# Approximate values from a learned model for known or invented materials (not calculations)

Calculations on Zr₃Co on an aluminum phosphide (001) substrate with ML-r2SCAN yield an interfacial energy per unit area (γ_int) of -0.38 J m⁻².

Calculations on lanthanum dihydride on an aluminum nitride (0001̄) substrate with ML-r2SCAN yield an interfacial energy per unit area (γ_int) of 1.43 J m⁻².

Calculations on WIr on AlGaAs2(001) with ML-r2SCAN yield an interfacial energy per unit area (γ_int) of 1.30 J m⁻².

Calculations on YGa₆ on a silicon(001) substrate, with Hf segregation with ML-r2SCAN yield an interfacial energy per unit area (γ_int) of 0.40 J m⁻².

With ML-r2SCAN, we obtain for α-FeSi₂ on a zinc oxide (0001̄) substrate an interfacial energy per unit area (γ_int) of -2.12 J m⁻².

Calculations on nickel germanide on an InAlP₂(110) substrate with ML-r2SCAN yield an interfacial energy per unit area (γ_int) of 1.05 J m⁻².

With ML-r2SCAN, we obtain for Hf₂Cu on a silicon(001) substrate, with Li segregation an interfacial energy per unit area (γ_int) of -0.04 J m⁻².

Calculations on scandium monosilicide on a boron phosphide (110) substrate with ML-r2SCAN yield an interfacial energy per unit area (γ_int) of 0.62 J m⁻².

With ML-r2SCAN, we obtain for trivanadium silicide on a Ga₂AsSb(001) substrate an interfacial energy per unit area (γ_int) of 0.98 J m⁻².

With ML-r2SCAN, we obtain for Pt₃Si on an O-terminated diamond(001) substrate an interfacial energy per unit area (γ_int) of -0.98 J m⁻².

With ML-r2SCAN, we obtain for NbGa₃ on a germanium(110) substrate an interfacial energy per unit area (γ_int) of 1.07 J m⁻².

With ML-r2SCAN, we obtain for pentaniobium trisilicide on a zinc sulfide (110) substrate an interfacial energy per unit area (γ_int) of 1.13 J m⁻².

Calculations on HfW₂ on a gallium nitride (0001̄) substrate with ML-r2SCAN yield an interfacial energy per unit area (γ_int) of -0.71 J m⁻².

With ML-r2SCAN, we obtain for platinum ditelluride on a Cd₂SeTe(001) substrate an interfacial energy per unit area (γ_int) of 0.61 J m⁻².

With ML-r2SCAN, we obtain for hafnium carbide on an indium phosphide (110) substrate an interfacial energy per unit area (γ_int) of 0.66 J m⁻².

Calculations on nickel diarsenide on a β-Ga₂O₃(100) substrate with ML-r2SCAN yield an interfacial energy per unit area (γ_int) of 1.67 J m⁻².

With ML-r2SCAN, we obtain for triiron silicide on an O-terminated diamond(001) substrate an interfacial energy per unit area (γ_int) of -0.89 J m⁻².

With ML-r2SCAN, we obtain for La₂Ni₃ on a silicon(110) substrate, with Hf segregation an interfacial energy per unit area (γ_int) of -1.09 J m⁻².

Calculations on cobalt aluminide on a 6H-SiC(0001) substrate with ML-r2SCAN yield an interfacial energy per unit area (γ_int) of 1.71 J m⁻².

With ML-r2SCAN, we obtain for pentatitanium trisilicide on an AlGaAs₂(001) substrate an interfacial energy per unit area (γ_int) of 0.60 J m⁻².

With ML-r2SCAN, we obtain for MnNi₃ on a SiGe(001) substrate an interfacial energy per unit area (γ_int) of 0.70 J m⁻².

With ML-r2SCAN, we obtain for Mo3Ga on Ge(001) an interfacial energy per unit area (γ_int) of 1.40 J m⁻².

With ML-r2SCAN, we obtain for PdZn on a SiGe(001) substrate an interfacial energy per unit area (γ_int) of 0.72 J m⁻².

Calculations on ErZn₁₂ on a SiGe(110) substrate with ML-r2SCAN yield an interfacial energy per unit area (γ_int) of 0.85 J m⁻².